V2ZrMgSi2 (I4mm)
functional: ML-PBEsol
K_0: 125 GPa

LaPdAg4 (F-43m)
functional: ML-r2SCAN
K_0: 96 GPa

stannic selenide (P4_2/nmc), silicon-on-tin substitution (Si(Sn))
functional: ML-r2SCAN+rVV10 with HSE06 band edges
remark: further charges may be stable
charge-state transition level (0/1-) referenced to the VBM: 1.37 eV

La5Si3/AlGaN2(10-10) Schottky contact
functional: ML-r2SCAN
interfacial energy γ: 0.16 J/m^2

Bi2OTe2 (P4/nmm), magnesium-on-bismuth substitution (Mg(Bi)), at the chemical potential limit most favorable to the defect
functional: ML-r2SCAN+rVV10 with HSE06 band edges
remark: further charges may be stable
energy of defect formation with the Fermi level at the gap centre: 1.11 eV

Pm-3m Ti3InN(110) on P42/mnm GeO2(110), fit 4
functional: ML-r2SCAN+rVV10
remark: this method failed a lab check
work of separation per unit area: 3.46 J/m^2

La4In3F12 (Im-3)
functional: ML-r2SCAN
K_0: 51.4 GPa

ZnFe2SiTe4 (I-42m)
functional: ML-r2SCAN and r2SCAN+rVV10
optical dielectric constant: 10.8